Q: What does ML-DFT (r2SCAN) give for crystalline MoZrN2/amorphous HfO2, interfacial oxygen 2 nm⁻² (remark: a learned potential made the glass)?
A: The unrelaxed work of adhesion is 4.17 J/m^2.

Task: estimate the ML-r2SCAN+rVV10 result for C11H8HgI3N3O in C2/m.
Answer: conduction-band effective mass 3.2 m_e

Q: What does ML-DFT (r2SCAN) give for AlBaNaO3 in P2?
A: The modulus of rigidity (G) is 38.6 GPa.

Task: estimate the ML-hybrid DFT (HSE06) result for Mg-site Li (Li(Mg)) in zincblende MgS (remark: further charges may be stable).
Answer: (0/-1) thermodynamic transition level above the valence band edge 0.94 eV